Estimates, from a fitted model

# ML-estimated band gap energy [eV]; ML-estimated fusion temperature [kelvin]; ML-estimated thermal conductivity [W/(cm K)]; ML-estimated enthalpy of formation [eV atom⁻¹]; ML-estimated hardness [GPa]
RbAsS2: 2.41, 700, 0.0119, -0.74, 0.53
Sn0.13Ge0.87O2: 4.37, 1400, 0.191, -1.9, 12.6
Ho2ZnS4: 2.83, 1800, 0.0277, -2.0, 3.53
Na4Te3W2SeO16: 3.81, 940, 0.0103, -1.7, 2.72
LiB6: 1.71, 2000, 0.481, -0.25, 27.8
ZnGeTl2Te4: 0.74, 920, 0.0053, -0.32, 1.16
Sn0.03In0.97AgO2: 2.85, 1600, 0.053, -1.3, 4.41
Cs2CuCl2Br2: 1.91, 670, 0.0067, -1.6, 0.91